Approximate values from a learned model for possibly hypothetical materials:

ML-r2SCAN+U run on hexagonal Y2Co(SeO4)2(TeO3)2 [P63/mmc] finished: ΔE to next VB (same spin) = 0.006 eV
ML-r2SCAN+U run on orthorhombic In2PuF6 [Immm] finished: ΔE to next VB (same spin) = 0.364 eV
ML-r2SCAN+U run on monoclinic PbLaMnTiO6 [Pc] finished: ΔE to next VB (same spin) = 0.046 eV
ML-r2SCAN+rVV10 run on IrF4 [P21/c] finished: ΔE to next VB (same spin) = 0.001 eV
ML-r2SCAN+U run on orthorhombic Sc2Cr2SeSO12 [Pmm2] finished: ΔE to next VB (same spin) = 0.026 eV
ML-r2SCAN+U run on KNi(SO4)F [Pna21] finished: ΔE to next VB (same spin) = 0.002 eV
ML-r2SCAN+U run on orthorhombic Na2Co2Si2O7 [Pna21] finished: ΔE to next VB (same spin) = 0.000 eV
ML-r2SCAN run on rhombohedral K3Ho3PuO8 [R-3m] finished: ΔE to next VB (same spin) = 0.031 eV
ML-r2SCAN run on monoclinic KCu7CdO2(SeO3)2F9 [C2/m] finished: ΔE to next VB (same spin) = 0.026 eV
ML-r2SCAN run on triclinic Cs2PuTh2CoO12 [P-1] finished: ΔE to next VB (same spin) = 0.114 eV
ML-r2SCAN+U run on monoclinic Cs2MnCuClF7 [C2/m] finished: ΔE to next VB (same spin) = 0.122 eV
ML-r2SCAN+U run on monoclinic MgMn2Fe2(NO4)4 [Pm] finished: ΔE to next VB (same spin) = 0.131 eV
ML-r2SCAN+U+rVV10 run on Tl2NaCrCl6 [P4/m] finished: ΔE to next VB (same spin) = 0.016 eV
ML-r2SCAN+U run on Ba6Mn7F26 [Cm] finished: ΔE to next VB (same spin) = 0.020 eV
ML-r2SCAN+U run on trigonal barium manganese tantalate [P-3m1] finished: ΔE to next VB (same spin) = 0.014 eV
ML-r2SCAN+U run on tetragonal GaZrMoO6 [P42nm] finished: ΔE to next VB (same spin) = 0.052 eV
ML-r2SCAN+U run on FeTi(BO3)2 [P2/c] finished: ΔE to next VB (same spin) = 0.015 eV
ML-r2SCAN+U run on rhombohedral In2AlVO6 [R3] finished: ΔE to next VB (same spin) = 0.025 eV
ML-r2SCAN+U run on orthorhombic Ba2NiTaO6 [Immm] finished: ΔE to next VB (same spin) = 0.111 eV
ML-r2SCAN+U run on rhombohedral Mg2FeRuS6 [R3] finished: ΔE to next VB (same spin) = 0.031 eV
ML-r2SCAN+U run on monoclinic Cs3FeF6 [P21/c] finished: ΔE to next VB (same spin) = 0.000 eV
ML-r2SCAN run on monoclinic Ca2MgMoO6 [C2/m] finished: ΔE to next VB (same spin) = 0.051 eV
ML-r2SCAN+U run on tetragonal CaGaNi2F9 [P4/nmm] finished: ΔE to next VB (same spin) = 0.003 eV
ML-r2SCAN+U run on monoclinic AgVO2 [C2/m] finished: ΔE to next VB (same spin) = 0.156 eV